Approximate values: calculated results with some random noise added.

With approximate r2SCAN+rVV10, the unrelaxed separation energy per unit area for the Ga(010)–ML HfS2 interface is 0.55 J/m^2.
Going by approximate r²SCAN, the 3D migration barrier for P interstitial migration in zincblende ZnSe (F-43m, no. 216, q=-1) should be about 0.6 eV.
Question: For diffusion of the In_W-V_W complex in bcc W (Im-3m, no. 229), what is the vacancy formation energy in approximate r²SCAN? Answer: 3.9 eV.
For crystalline CdNb on amorphous Al2O3 (remark: a learned potential made the glass), the unrelaxed interfacial separation energy per unit area at the approximate r²SCAN level of theory is 1.88 J/m^2.
Property: E_bind (Ga_Hf^{+} + Y_Hf^{+} → (Ga_Hf–Y_Hf)^{2+}, energy released on pairing); system: a defect pair of Ga substituting for Hf and Y substituting for Hf (Ga_Hf–Y_Hf) in ZrHfO4 (Pc, no. 7, ordered alloy) (remark: the host may rearrange around Ga_Hf–Y_Hf(+2); the host may rearrange around Ga_Hf(+1); the host may rearrange around Y_Hf(+1)); approximate HSE value: 0.75 eV.
In approximate r²SCAN, the vacancy–solute binding energy (positive values indicate attraction) associated with Mn migration by the vacancy mechanism in Ta (Im-3m, bcc, on Ta's site, paired with a vacancy of Ta) is 0.29 eV.
The short answer is that the approximate r2SCAN (Ansatz, on a learned potential's structure, grain ang: 18, mesh ang: 45, relaxed ang: 11) mean segregation energy ΔE_seg per point defect for a Σ9(114) grain boundary in W with B at interstitial site 1 is about -4.22 eV.
The metastable transition level ε(3+/4+) measured from the VBM for a defect pair of N substituting for O and a vacancy on the La sublattice (N_O–V_La) in hexagonal La2O3 (remark: N_O–v_La(+4) may not be converged), according to approximate r²SCAN, is about 1.3 eV.
Approximate r²SCAN puts the mean segregation energy ΔE_seg per point defect for a Σ27(552) CSL boundary in molybdenum with interstice 2 occupied by C and the tight-site host atom replaced by S at about -2.2 eV.
Modelling a defect pair of Si substituting for Hf and a vacancy on the Zr sublattice (Si_Hf–V_Zr) in ZrHfO4 (Pc, no. 7, ordered alloy) (remark: the host may rearrange around Si_Hf–v_Zr(-1); Si_Hf–v_Zr(-4) may not be converged; Si_Hf–v_Zr can rearrange into a lower defect) with approximate PBE0, one finds that the transition level ε(4-/-) measured from the VBM is about 1.6 eV.
[approximate r2SCAN+rVV10] The unrelaxed separation energy per unit area for the In(101)–ML PdSe2 interface is 0.2 J/m^2.
Approximate r²SCAN puts the mean segregation energy ΔE_seg per point defect for a Σ3(112) grain boundary in molybdenum with carbon segregated to interstitial site 2, in a 3-fold cell at -1.99 eV.
With approximate HSE, the metastable transition level ε(-/0) measured down from the CBM for a defect pair of Sn substituting for Ga and an O interstitial (Sn_Ga–O_i) in monoclinic Ga2O3 is about 2.27 eV.
In the approximate r²SCAN description of diffusion of the Mg_Au-V_Au complex in fcc Au (Fm-3m, no. 225), the vacancy formation energy is about 0.42 eV.
The approximate r2SCAN+rVV10 with HSE06 band edges data give the E_v(film) - E_v(substrate) for P-3m1 BaMg2Bi2(10-11) on Pnma SrTa2O6(100) as about 5.47 eV.
When tellurium in rhodium at 700 K is treated with approximate r²SCAN, the lowest site segregation energy ΔE_seg is -1.3 eV.
Q: What is the approximate HSE E_bind (V_O^{0} + H_i^{+} → (V_O–H_i)^{+}, energy released on pairing) for a vacancy of O next to interstitial H in HfO2 (Pca21) (remark: the atom fills the vacancy)? A: 2.5 eV.
